These notes report only estimates from a machine-learned model of what the named methods would give, not calculations or measurements. Some random noise has been added.

With exchange and correlation described by ML-HSE06, the pair binding energy (positive means attraction) for neutral defects for Y on Ge's site next to interstitial Co in diamond-cubic Ge (Fd-3m) is 1.9 eV.
ML-r2SCAN puts the interface segregation energy for Ga substituting for Si at the plane of contact between ytterbium and silicon(100) (remark: an idealized interface) at -1.0 eV.
Using ML-r2SCAN, we find that the interfacial segregation energy for the S_i defect at the boundary between silicon(100) and a film of lutetium (hcp) (remark: an idealized interface) is about -5.22 eV.
Estimated film-substrate work of separation (including relaxation, with the impurity remaining on the surface where it is more stable) for the chromium(110)/TiSi-terminated Mn5Si3-structured pentatitanium trisilicide (10-11) interface after the addition of a sheet density of 1.3e15 Cl atoms per cm² (remark: not checked against measurements) (ML-r2SCAN): 1.7 J/m^2.
For the copper(001)/fluorite-structured calcium fluoride (111) interface with Mg at a coverage of 0.83 ML (remark: this method failed a lab check: a work of adhesion's change between two substrates), we find the ML-r2SCAN+rVV10 interfacial work of separation to be about 0.72 J/m^2.
Method: ML-HSE06; property: binding energy (positive if they attract) (between neutral defects); structure: a complex of an interstitial aluminum atom and an interstitial molybdenum atom in fluorite CeO2; value: about 0.4 eV.
ML-HSE06 puts the defect binding energy (pair and separate parts all uncharged, positive means bound) for the vanadium adatom and an added Co atom on top of the layer side by side in monolayer molybdenum disulfide at 2.9 eV.
The short answer is that the ML-HSE06 cumulative binding energy for the vacancy-centred BiC3V cluster in diamond cubic Si (Fd-3m) (remark: all defects neutral) is 3.9 eV.
The short answer is that the ML-HSE06 association energy for neutral pair from neutral constituents (positive if bound) for the Cr_i-Mn_i complex in tetragonal SrTiO3 (I4/mcm, no. 140) is about 2.2 eV.
Q: What is the ML-r2SCAN relaxed adhesion energy (work per area to split the interface, minimized over which surface keeps the impurity) for the bismuth(0001)/ruthenium diboride-structured ruthenium diboride (110) interface after the addition of 7.6e14 P atoms per square centimetre (remark: not checked against measurements)? A: 0.2 J/m^2.
At the ML-HSE06 level, the binding energy of the complex (neutral defects, positive = bound) for a phosphorus-for-indium substitution adjacent to a tantalum-for-gallium substitution in indium gallium zinc oxide (P2/m, atomically ordered alloy) is -0.1 eV.
